Provenance: each value below was estimated by a machine-learned model emulating the named method, and none was calculated or measured. Some random noise has been added.

The estimated HSE06 result for the pair binding energy (neutral defects, positive = bound) of a nearest-neighbor O_Ge–Zr_i pair in zinc blende GeSi (ordered alloy) is about 2.9 eV.
As for one tantalum atom in an interstitial position at the interface that Si(100) forms with Mo3Ga (remark: an idealized interface), the interfacial dopant segregation energy with estimated r2SCAN comes out at -3.3 eV.
Using estimated HSE06, we find that the binding energy of the complex (neutral pair from neutral constituents, positive if bound) for a palladium–zinc defect pair (Pd_Si–Znᵢ) in zinc-blende SiGe (#216, alloy with ordered site occupancy) is 2.0 eV.
We consider the Sn_Si substitutional defect sitting between the TaRu film and the SiGe(100) surface (remark: an idealized interface), for which the estimated r2SCAN segregation energy (negative when the best interface site is more stable than a site inside the semiconductor) is -1.1 eV.
Applied to the N_i defect attached to a vacancy decorated with two As on adjacent substitutional sites in Si, estimated HSE06 gives the incremental binding energy (separate cluster and interstitial minus the combined complex, all neutral) as about 2.9 eV.
When the Br-Ru pair (Br_Si–Ruᵢ) in zincblende Si₀.₅Ge₀.₅ (compositionally ordered alloy) is treated with estimated HSE06, the binding energy (neutral pair from neutral constituents, isolated defects minus complex) is about 2.0 eV.
Note on Mo(110) in contact with NbC(001) across an interface containing an amount of boron equivalent to 1/4 ML (remark: this method has passed no lab check, and failed one on pairs that react): work of separation after relaxation with estimated r2SCAN+rVV10 is about 3.4 J m⁻².
If estimated HSE06 is used for the O vacancy complexed with interstitial vanadium in wurtzite ZnO, the resulting binding energy (positive if they attract) (between neutral defects) is about 1.10 eV.
With exchange and correlation described by estimated r2SCAN, the separation energy per unit area (after relaxation, impurity kept on the side that minimizes the energy) for the interface between Bi(0001) and B-terminated W2B(001) containing an amount of sulfur equivalent to 2.43 ML (remark: not checked against measurements) is 0.27 J m⁻².
For the complex formed by Nb at an interstitial site and H at an interstitial site in elemental silicon, we find the estimated HSE06 binding energy E$_b$ (energy cost of separating the pair) for neutral pair from neutral constituents to be about 1.4 eV.
What does estimated HSE06 give for the binding energy (positive if they attract) (between neutral defects) of the Hf_{i}–Te_{O} center in C-type Sc2O3? 0.6 eV.
The estimated r2SCAN+rVV10 value of the work of separation after relaxation for Ir(001) in contact with RuB2(110) across an interface containing hydrogen at a dose of 1.0e15 cm^-2 (remark: this method has passed no lab check, and failed one on pairs that react) is about 3.1 J m⁻².
In the estimated r2SCAN description of indium occupying one Si site at the boundary between Si(100) and a film of Nb3Sn (remark: an idealized interface), the interface segregation energy is -1.38 eV.
Estimated complex binding energy (neutral pair from neutral constituents, positive means attraction) for Mn on Al's site next to interstitial Li in wurtzite AlN (P63mc) (estimated HSE06): 0.6 eV.
Estimated r2SCAN puts the dopant segregation energy (best interface site relative to the semiconductor interior, negative if the interface is preferred) for interstitial platinum sitting between the NbGe2 (CrSi2 type) film and the Si(100) surface (remark: an idealized interface) at -2.3 eV.
